# Surrogate-model predictions (not simulated directly)

At the ML-r2SCAN shifted to the HSE06 gap level, H2LiPS2 (C2/m) shows a direct absorption onset at α = 10 μm⁻¹ of 4.99 eV.